# Neural-network predictions (not calculations)

compound  functional  remark  conduction-band offset (Al0.375Ga0.625As0.75P0.25 minus Al0.875Ga0.125As) [eV]
junction between Ga0.125Al0.875As and Al0.375Ga0.625As0.75P0.25 on a (001) InP substrate  ML-HSE06 with spin–orbit coupling  this method failed a lab check  -0.01